# Predictions of a model fitted to DFT for known or invented materials

La$_{2}$IrAuGe in P4/nmm, #129 by ML-r²SCAN → formation energy with spin-orbit coupling -0.90 eV/atom